These calculated values have been blurred a little, so none is exact

theta-Al2O3 [C2/m], complex of substitutional F on the O sublattice and N in place of one O atom
functional: approximate HSE06
ε(0/-2) measured down from the conduction band edge: 0.39 eV

diamond, O on the C site beside a Mg atom occupying a C site
functional: approximate HSE06
-1/-2 thermodynamic level below the CBM: 1.03 eV